Machine-learning estimates, not calculations

Within ML-HSE06, the nearest-neighbour configuration of the Ge-on-C substitution and one Co atom in an interstitial position in C (Fd-3m) is found to have a neutral binding energy of 0.07 eV.
Within surrogate HSE06, Lu on Hf's site next to W on Hf's site in polar orthorhombic HfO2 is found to have a reaction energy gain for Lu_Hf(-1) + W_Hf(-6) → Lu_Hf–W_Hf(-7) of -0.57 eV.
The Nb-on-Mo substitution adjacent to the F-on-S substitution in 2H-MoS2 was studied in ML-estimated HSE06, where its binding energy associated with F_S(0) + Nb_Mo(-1) → F_S–Nb_Mo(-1) equals 0.27 eV.
The N interstitial directly beside the Cu_Ti substitutional defect in rutile TiO2 was studied in ML-HSE06, where its binding energy (positive if they attract) (Cu_Ti(-1) + N_i(+4) → Cu_Ti–N_i(+3)) equals 1.05 eV.